Machine-learning estimates, not calculations

ML-r2SCAN+rVV10 predicts that the I4/mcm CsN₃ (110)/P6/mmm Li₃N (101̄0) interface has a work of separation of 0.32 J m⁻².
ML-r2SCAN+rVV10 predicts that Pm-3n V3Ge(100) on P-3m1 Nd2O2S(0001) (remark: this method failed a lab check: work of separation) has a work of separation of 1.71 J m⁻².
ML-r2SCAN+rVV10 gives C2/m Ga2O3(100) on I-42d AgGaS2(101) a work of separation of 0.42 J m⁻².
ML-r2SCAN+rVV10 predicts that Pnma IrSi(010) on Immm Rb2PtS2(011) (remark: this method failed a lab check: work of separation) has a work of separation of 0.63 J m⁻².